These calculated values have been blurred a little, so none is exact

Q: What does approximate HSE06 give for the B_Si-C_Si complex in 4H-SiC (P63mc)?
A: The +1/0 thermodynamic level (from VBM) is 0.23 eV.

Q: What does approximate HSE06 give for a nearest-neighbor pair of Ca replacing a Hf atom and an Al_Hf substitution in monoclinic HfO2?
A: The binding energy of the -3 complex is -0.25 eV.